Machine-learning estimates, not calculations

When Bi3Se4(0001) on CuAl(001) is calculated with ML-estimated r2SCAN+rVV10, the work of separation per unit area is 1.23 J/m^2. We ran ML-estimated r2SCAN+rVV10 on LaZn5(0001) on boron subarsenide (0001) (remark: this method failed a lab check: work of separation) and found that its work of separation per unit area is 2.76 J/m^2. We ran ML-estimated r2SCAN+rVV10 on PdCu3(111) on AlTi4N3(0001) and found that its work of separation per unit area is 4.48 J/m^2. When ditungsten boride (211) on barium orthostannate (001) is calculated with ML-estimated r2SCAN+rVV10 (remark: this method failed a lab check: work of separation), the work of separation per unit area is 1.41 J/m^2. We ran ML-estimated r2SCAN+rVV10 on tin(110) on trititanium aluminide (0001) and found that its work of separation per unit area is 2.59 J/m^2. We ran ML-estimated r2SCAN+rVV10 on cesium hexachlorostannate (110) on lead sulfide (111) and found that its work of separation per unit area is 0.15 J/m^2. When Ru4Si3(010) on ruthenium(10-10) is calculated with ML-estimated r2SCAN+rVV10, the work of separation per unit area is 4.92 J/m^2. When Fe3Al2Si4(010) on niobium(110) is calculated with ML-estimated r2SCAN+rVV10, the work of separation per unit area is 3.81 J/m^2. When silver(111) on terbium nitride (100) is calculated with ML-estimated r2SCAN+rVV10 (remark: this method failed a lab check: work of separation), the work of separation per unit area is 1.24 J/m^2. We ran ML-estimated r2SCAN+rVV10 on barium bismuthate (010) on InGaSb2(100) [zincblende (110)] and found that its work of separation per unit area is 1.41 J/m^2. We ran ML-estimated r2SCAN+rVV10 on lanthanum(001) bonded to TaN-terminated ε-Fe2N-structured ditantalum nitride (10−11) (remark: this method has passed no lab check, and failed one on pairs that react) and found that its interface separation energy is 2.51 J/m^2. We ran ML-estimated r2SCAN+rVV10 on molybdenum(110) on bismuth(0001) and found that its work of separation per unit area is 1.49 J/m^2. When gadolinium antimonide (100) on molybdenum disilicide (001) is calculated with ML-estimated r2SCAN+rVV10, the work of separation per unit area is 1.86 J/m^2. We ran ML-estimated r2SCAN+rVV10 on P4mm BaTiO3(100) on P-3m1 La2O2S(01-11) and found that its work of separation per unit area is 1.51 J/m^2. When body-centered cubic tungsten(110) on hafnium dodecaboride (100) is calculated with ML-estimated r2SCAN+rVV10, the work of separation per unit area is 5.29 J/m^2. We ran ML-estimated r2SCAN+rVV10 on trinickel phosphide (110) on silver(100) and found that its work of separation per unit area is 2.06 J/m^2. When Im-3m W(111) on Fm-3m CaTe(100) is calculated with ML-estimated r2SCAN+rVV10 (remark: this method failed a lab check: work of separation), the work of separation per unit area is 1.31 J/m^2. When scandium trialuminide (111) on Ti6O(0001) is calculated with ML-estimated r2SCAN+rVV10, the work of separation per unit area is 3.84 J/m^2. We ran ML-estimated r2SCAN+rVV10 on I-42m V3S(110) on F-43m ThNiSn(100) (remark: this method failed a lab check: work of separation) and found that its work of separation per unit area is 2.19 J/m^2. We ran ML-estimated r2SCAN+rVV10 on P42/mnm GeO2(110) on P212121 Ag2GeO3(010) and found that its work of separation per unit area is 1.28 J/m^2. We ran ML-estimated r2SCAN+rVV10 on I41/amd Sn(100) on I4/m Nb5Te4(110) and found that its work of separation per unit area is 0.69 J/m^2. When Pm-3m TiTc(100) on P42/mnm GeO2(100) is calculated with ML-estimated r2SCAN+rVV10 (remark: this method failed a lab check: work of separation), the work of separation per unit area is 3.93 J/m^2. When YPd3(110) on manganese phosphorus trisulfide (001) is calculated with ML-estimated r2SCAN+rVV10 (remark: this method failed a lab check: work of separation), the work of separation per unit area is 1.33 J/m^2. When PdCu3(110) on Nb3Si(110) is calculated with ML-estimated r2SCAN+rVV10, the work of separation per unit area is 4.31 J/m^2.